ML estimates (not simulated directly):

ML-DFT-r2SCAN predicts that the (011) surface of GeSi2Se6 in Ibam has a valence band maximum below the vacuum level of 5.94 eV.
ML-r2SCAN+rVV10 gives the (11-1) surface of Sr2MoO5 in C2/m a valence band maximum below the vacuum level of 5.37 eV.
ML-DFT-r2SCAN predicts that the (112̄0) face of HgCd₄Te₅ in P3m1 has a valence band maximum below the vacuum level of 5.45 eV.
ML-DFT-r2SCAN gives the (100) face of Ni₂RhTiTaO₈ in C2 a valence band maximum below the vacuum level of 5.26 eV.
ML-r2SCAN+U gives the (021) face of BeMnPaO₅ in C2/c a valence band maximum below the vacuum level of 6.13 eV.
ML-DFT-r2SCAN gives the (110) face of Nb₂BO₆F in Imma a valence band maximum below the vacuum level of 8.09 eV.
ML-r2SCAN+rVV10 gives the (010) face of LiGaS₂ (lithium gallium disulfide) in Pna2₁ a valence band maximum below the vacuum level of 6.62 eV.
ML-r2SCAN+rVV10 predicts that the (0001) face of K₂Sn₂Ge₂O₇ in P3̄ has a valence band maximum below the vacuum level of 4.28 eV.
ML-DFT-r2SCAN gives the (011) face of Nb₃Sc₃N₈ in Pmmn a valence band maximum below the vacuum level of 5.22 eV.
ML-DFT-r2SCAN predicts that the (0001) face of Li₃Sb (trilithium antimonide) in P6₃/mmc has a valence band maximum below the vacuum level of 3.21 eV.
ML-DFT-r2SCAN gives the (001) face of Zr₆Ti₄Bi₅Sb₅Rh₁₀ in P4̄2m a valence band maximum below the vacuum level of 3.85 eV.
ML-r2SCAN+U+rVV10 gives the (001) face of Ca₉FeO₁₀ in C2/m a valence band maximum below the vacuum level of 3.11 eV.